Surrogate-model predictions

monoclinic hafnium oxide in P2₁/c, monoclinic, nearest-neighbor As(Hf)–N(O) pair / ML-DFT-HSE06 / binding energy of the complex (positive if bound) for As(Hf)• + N(O)′ ⇌ (As(Hf)-N(O))×: 1.21 eV
α-alumina, nearest-neighbor Te(O)–Liᵢ pair / ML-predicted DFT-HSE06 (remark: shallow levels aren't counted) / (+1/−1) transition level above the valence band: 7.38 eV
SiC in P63mc, S migration by the interstitial mechanism, 4H, charge -2 / estimated DFT-r2SCAN / migration barrier: 1.72 eV
monoclinic zirconia, nearest-neighbor Y(Zr)–Mnᵢ pair / ML-predicted DFT-HSE06 (remark: shallow levels aren't counted) / (−1/−2) double acceptor level above the valence band: 4.77 eV
diamond cubic silicon in Fd3̄m, cubic, nearest-neighbor Crᵢ–Liᵢ pair / ML-predicted DFT-HSE06 (remark: shallow levels aren't counted) / (+2/+1) double donor level above the valence band: 0.63 eV
bixbyite indium oxide in Ia3̄, cubic, nearest-neighbor Cᵢ–Mnᵢ pair / surrogate DFT-HSE06 (remark: shallow levels aren't counted) / (+6/+5) transition level above the valence band: 0.81 eV
InP in F-43m, vanadium migration by the interstitial mechanism, zinc-blende, charge +1 / ML-predicted DFT-r2SCAN / migration barrier: 1.04 eV
beta-gallium oxide, nearest-neighbor Crᵢ–Liᵢ pair / ML-estimated DFT-HSE06 / binding energy of the complex (positive if bound) for Fermi level at the host's own trapped hole's level: -0.89 eV
IGZO (InGaZnO₄) in P2/m, monoclinic, nearest-neighbor N(O)–Zr(In) pair, ordered alloy phase / ML-estimated DFT-HSE06 (remark: shallow levels aren't counted) / (+5/+1) transition level above the valence band: 0.72 eV
molybdenite (molybdenum disulfide) in P6₃/mmc, hexagonal, nearest-neighbor Ga(Mo)–Zn(Mo) pair / surrogate DFT-HSE06 (remark: shallow levels aren't counted) / (−2/−3) triple acceptor level above the valence band: 0.91 eV
wurtzite GaN in P63mc, Li on Ga's site next to interstitial C / ML-estimated DFT-HSE06 (remark: shallow levels aren't counted) / (0/−1) acceptor level above the valence band: 2.4 eV
zincite (zinc oxide), nearest-neighbor Te(O)–Zn(O) pair / ML-estimated DFT-HSE06 / binding energy of the complex (positive if bound) for Te(O)× + Zn(O)•• ⇌ (Te(O)-Zn(O))••: 0.72 eV
ceria (CeO2) in Fm-3m, F on O's site next to I on O's site / estimated DFT-HSE06 / binding energy of the complex (positive if bound) for neutral defects: 0.88 eV
disilicon dinitride oxide (Si₂N₂O) in Cmc2₁, orthorhombic, nearest-neighbor Al(Si)–Ti(Si) pair / ML-estimated DFT-HSE06 (remark: shallow levels aren't counted) / (+1/0) donor level above the valence band: 0.1 eV
wurtzite aluminum nitride, nearest-neighbor Coᵢ–Mnᵢ pair / ML-DFT-HSE06 (remark: shallow levels aren't counted) / (+2/+1) double donor level below the conduction band: 2.9 eV
α-quartz silica in P3₂21, trigonal, nearest-neighbor C(Si)–Siᵢ pair / ML-DFT-HSE06 (remark: shallow levels aren't counted) / (−1/−2) double acceptor level above the valence band: 7.1 eV
h-BN in P63/mmc, Hf on B's site next to interstitial Fe / ML-DFT-HSE06 (remark: shallow levels aren't counted) / (+1/0) donor level above the valence band: 3.58 eV
cubic gallium arsenide, nearest-neighbor Nb(Ga)–Liᵢ pair / ML-DFT-HSE06 (remark: shallow levels aren't counted) / (+2/+1) double donor level above the valence band: 0.32 eV
2H-tungsten disulfide in P6₃/mmc, hexagonal, nearest-neighbor Y(W)–Niᵢ pair / ML-DFT-HSE06 / binding energy of the complex (positive if bound) for Y(W)′ + Niᵢ× ⇌ (Y(W)-Niᵢ)′: 0.95 eV
CdTe in F-43m, B migration by the interstitial mechanism, zinc-blende, charge -1 / ML-estimated DFT-r2SCAN / migration barrier: 0.77 eV
alpha-quartz germanium dioxide in P3₁21, trigonal, nearest-neighbor Mn(Ge)–Va(Ge) pair / surrogate DFT-HSE06 / binding energy of the complex (positive if bound) for Mn(Ge)• + Va(Ge)× + h⁺ ⇌ (Mn(Ge)-Va(Ge))••: 1.77 eV